BeZnP$_{4}$(010) slab [P-1, no. 2] | ML-r2SCAN | surface energy 0.76 J/m²